Nb₅H₄ (I4/m) by ML-DFT (r2SCAN) => bulk resistivity at room temperature 29.6 μΩ-cm